Surrogate-model predictions

{"compound": "wurtzite ZnO", "system": "substitutional P on the Zn site in the first coordination shell of the S_O substitutional defect", "method": "estimated HSE06", "remark": "shallow levels aren't counted", "ε(+3/+1) − E_V [eV]": 1.6}
{"compound": "zinc-blende InP", "system": "Cl occupying one P site and the Sn_In substitutional defect on neighbouring sites", "method": "ML-HSE06", "remark": "shallow levels aren't counted", "position of the +3/+2 level above the VBM [eV]": 0.43}
{"compound": "wurtzite GaN", "system": "La_Ga-Cu_i complex", "method": "estimated HSE06", "remark": "shallow levels aren't counted", "E(+2/+1) − E_VBM [eV]": 0.63}
{"compound": "silicon", "system": "complex of a Be_i interstitial and interstitial Cl", "method": "surrogate HSE06", "remark": "shallow levels aren't counted", "transition level above valence band (+1/0) [eV]": 1.13}
{"compound": "HfZrO4", "space_group": "Pc", "system": "O vacancy next to W on the Zr sublattice, an ordered alloy", "method": "surrogate HSE06", "remark": "shallow levels aren't counted", "energy of the 0/-1 transition above the valence band top [eV]": 4.49}
{"compound": "h-BN", "space_group": "P63/mmc", "system": "vacancy of B next to interstitial vanadium (V, which isn't a vacancy)", "method": "estimated hybrid DFT (HSE06)", "remark": "shallow levels aren't counted", "transition level above valence band (+1/0) [eV]": 2.24}
{"compound": "2H-AlN", "system": "Ge on the Al sublattice with La occupying one Al site as its nearest neighbour", "method": "ML-HSE06", "remark": "shallow levels aren't counted", "+2/+1 ionization level above the VBM [eV]": 0.14}
{"compound": "InGaZnO4", "space_group": "P2/m", "system": "Ca_In-Si_O complex, an ordered alloy", "method": "surrogate HSE06", "remark": "shallow levels aren't counted", "transition level above valence band (+3/+1) [eV]": 1.87}
{"compound": "zinc-blende BAs", "system": "Se atom occupying an As site next to a Ta atom occupying a B site", "method": "ML-estimated HSE06", "remark": "shallow levels aren't counted", "ε(0/-1) referenced to the valence band edge [eV]": 1.67}
{"compound": "bixbyite Sc2O3", "system": "In_Sc-Mg_Sc pair", "method": "ML-HSE06", "remark": "shallow levels aren't counted", "thermodynamic 0/-1 level above the valence band [eV]": 0.75}
{"compound": "bixbyite In2O3", "space_group": "Ia-3", "system": "nearest-neighbour configuration of Cu substituting for In and Zn substituting for In", "method": "ML-HSE06", "remark": "shallow levels aren't counted", "-1/-2 ionization level above the VBM [eV]": 1.87}
{"compound": "polar orthorhombic HfO2", "system": "first-neighbour pair formed by the Nb_Hf substitutional defect and In on the Hf sublattice", "method": "ML-predicted HSE06", "remark": "shallow levels aren't counted", "ε(-4/-5) above the valence band maximum [eV]": 5.93}
{"compound": "α-quartz SiO2", "system": "Se_O-F_i pair", "method": "ML-predicted HSE06", "remark": "shallow levels aren't counted", "ε(+3/+2) − E_V [eV]": 0.01}
{"compound": "bulk 2H-WSe2", "system": "P occupying one Se site and a single Ti atom replacing W side by side", "method": "estimated HSE06", "remark": "shallow levels aren't counted", "thermodynamic charge transition level (-2/-3) from the valence band [eV]": 1.33}
{"compound": "bulk 2H-MoS2", "system": "Re on Mo's site next to interstitial Co", "method": "ML-HSE06", "remark": "shallow levels aren't counted", "ε(+1/0) referenced to the valence band edge [eV]": 0.92}
{"compound": "alpha-quartz GeO2", "system": "nearest-neighbor pair of Si on the O site and a La atom occupying a Ge site", "method": "ML-estimated HSE06", "remark": "shallow levels aren't counted", "location of ε(-2/-3) above the valence band edge [eV]": 5.18}
{"compound": "monoclinic ZrO2", "space_group": "P21/c", "system": "first-neighbour pair formed by one H atom in an interstitial position and one In atom in place of a host Zr atom", "method": "estimated HSE06", "remark": "shallow levels aren't counted", "(+1/0) level measured from the valence band maximum [eV]": 0.38}
{"compound": "2H-WS2", "space_group": "P63/mmc", "system": "one Be atom in place of a host W atom directly beside a single Sn atom replacing W", "method": "ML-predicted HSE06", "remark": "shallow levels aren't counted", "0/-1 thermodynamic level (from VBM) [eV]": 0.26}
{"compound": "C", "space_group": "Fd-3m", "system": "C monovacancy immediately neighbouring interstitial Cr", "method": "surrogate HSE06", "remark": "shallow levels aren't counted", "transition level above valence band (-1/-2) [eV]": 5.21}
{"compound": "4H-SiC", "system": "Ge_Si-Pt_Si complex", "method": "surrogate HSE06", "remark": "shallow levels aren't counted", "-1/-2 ionization level above the VBM [eV]": 2.55}
{"compound": "zircon, ZrSiO4", "system": "Si vacancy beside Mn replacing a Si atom", "method": "ML-estimated HSE06", "remark": "shallow levels aren't counted", "E(+2/+1) − E_VBM [eV]": 0.77}
{"compound": "CaF2", "space_group": "Fm-3m", "system": "complex of the F_i defect and one Mo atom in place of a host Ca atom at nearest-neighbour separation", "method": "estimated HSE06", "remark": "shallow levels aren't counted", "ε(+2/+1) referenced to the valence band edge [eV]": 0.59}
{"compound": "alpha-Al2O3", "space_group": "R-3c", "system": "Te-on-O substitution and the As-on-O substitution side by side", "method": "estimated HSE06", "remark": "shallow levels aren't counted", "thermodynamic charge transition level (+5/+4) from the valence band [eV]": 0.8}
{"compound": "germanium", "system": "K interstitial adjacent to the Cl_i defect", "method": "ML-predicted HSE06", "remark": "shallow levels aren't counted", "(+2/+1) level measured from the valence band maximum [eV]": 0.41}